ML-r2SCAN+rVV10 gives glassy La20.9Al7.2Si6.1Hf3.8O62 (remark: a learned potential made the glass) a dens. of 5.6 g/cc.
ML-r2SCAN+rVV10 predicts that melt-quenched amorphous niobium-strontium (86 at.% Nb and 14 at.% Sr) (remark: a learned potential made the glass) has a formation energy E_f of 0.3 eV/atom.